Machine-learning estimates, not calculations

When the Te_O–H_i center in m-HfO2 is calculated with surrogate HSE06 (remark: shallow levels aren't counted), the transition level above valence band (+1/-1) is 4.03 eV.
When Al on Si's site next to Lu on Si's site in 4H-SiC in P63mc is calculated with ML-estimated HSE06, the binding energy (positive if they attract) (Al_Si(-1) + Lu_Si(+1) → Al_Si–Lu_Si(0)) is 0.56 eV.